Estimated by a model fitted to DFT

estimated r²SCAN+rVV10 gives PtGe (101) on Rh (111) a work of interfacial separation of 3.5 J m⁻².

estimated r²SCAN+rVV10 gives Ti (0001) on a MgCO3 (10−14) substrate (remark: this method failed a lab check: a work of adhesion's change between two substrates) a work of separation (WoS) of 1.6 J m⁻².

estimated r²SCAN+rVV10 gives NbGa3 (112) on NbAs (001) a work of interfacial separation of 3.9 J m⁻².

estimated r²SCAN+rVV10 gives ScAs (100) on IrGe (001) a work of interfacial separation of 1.5 J m⁻².